Machine-learning estimates, not calculations

Pb(111)/Ti-terminated aluminium diboride-structured TiB₂(0001) interface by surrogate r2SCAN+rVV10 (remark: this method has passed no lab check, and failed one on pairs that react) → work of separation 2.92 J/m²
rhombohedral Al₂O₃(0001)/Li₃Sb(111) interface by surrogate r2SCAN+rVV10 → work of separation 2.47 J/m²
VN(100)/LuMg(111) interface by surrogate r2SCAN+rVV10 → work of separation 2.01 J/m²
BaF₂(111)/RbSmSe₂(0001) interface by surrogate r2SCAN+rVV10 → work of separation 0.24 J/m²
P63/mmc Ti2AlC(0001) on Cmcm NbB(010) by surrogate r2SCAN+rVV10 → work of separation 4.1 J/m²
I4/mcm Mo5Si3(101) on Pnnm FeP2(010) by surrogate r2SCAN+rVV10 (remark: this method failed a lab check: work of separation) → work of separation 3.6 J/m²
P6/mmm YGa2(10-11) on Pnma IrGe(011) by surrogate r2SCAN+rVV10 → work of separation 2.49 J/m²
NbTe₄(110)/Ca₂SnO₄(101) interface by surrogate r2SCAN+rVV10 (remark: this method failed a lab check: work of separation) → work of separation 0.63 J/m²
SrTiO₃(100)/ScAuSn(110) interface by surrogate r2SCAN+rVV10 → work of separation 1.61 J/m²
NiAs(10-11)/LuPd(110) interface by surrogate r2SCAN+rVV10 → work of separation 2.84 J/m²
Ag(110)/YB₆(110) interface by surrogate r2SCAN+rVV10 → work of separation 2.16 J/m²
Ni₃Ge(111)/Ta₂Se(001) interface by surrogate r2SCAN+rVV10 → work of separation 0.89 J/m²